## ZrEuP in P4/nmm
ML-r²SCAN results
free-carrier plasma frequency: 2.08 eV

## Ti₄O₅(001) on a SrMg₂As₂(101̄1) substrate, lattice match 3
ML-r2SCAN+rVV10 results
remark: this method failed a lab check
separation work: 0.90 J m⁻²

## ZrCr₂ deposited on diamond(001)
ML-r2SCAN with HSE06 band edges results
remark: this method failed a lab check
Schottky barrier Φn: 3.81 eV

## SiSeF₈ in P4̄2₁m
an ML model of an optimally tuned hybrid results
predicted band-gap energy: 9.68 eV

## Fe₃Cr₈Ge₂ in C2/m
ML-r²SCAN results
incompressibility: 104 GPa

## ZnMgTi in Pnma
ML-r²SCAN results
free-carrier plasma frequency: 2.11 eV

## YSi(111) on a hexagonal ZnS(0001)A [4H polytype] substrate
ML-r2SCAN+rVV10 results
remark: this method failed a lab check
separation work: 1.49 J m⁻²

## Cr₃Li₂S₄ in P1
ML-r2SCANh results
predicted band-gap energy: 1.77 eV

## Ru in Pd at 750 K
ML-r²SCAN results
ΔG_seg (bulk → GB): -0.16 eV

## MgS/In0.875Ga0.125As0.375P0.625 on GaSb(110)
ML-HSE06 + SOC results
remark: this method failed a lab check
conduction band step from the first layer to the second layer: -1.03 eV

## InFeCeCl₆ in P4₂nm
ML-HSE06 results
predicted band-gap energy: 3.47 eV

## CoSn₂ deposited on SiGe(110)
ML-r2SCAN with HSE06 band edges results
remark: this method failed a lab check
Schottky barrier Φn: 0.76 eV

## PbTiO3/BiScO3 on BaGeO3(001)
an ML model of a dielectric-dependent hybrid + SOC results
remark: this method failed a lab check
conduction band step from the first layer to the second layer: 0.98 eV

## Fe₄SrSi₄ in P4₂/n, (120) surface
ML-r²SCAN results
work function φ: 3.75 eV

## solid solution of iron in ruthenium at a temperature of 900 K
ML-r²SCAN results
ΔG_seg (bulk → GB): -0.29 eV

## niobium silicon zirconium oxide glass (Nb₀.₇₄Si₀.₂Zr₀.₀₆O₂.₃₇)
ML-r2SCAN+rVV10 results
remark: a learned potential made the glass
energy of formation: -2.90 eV/atom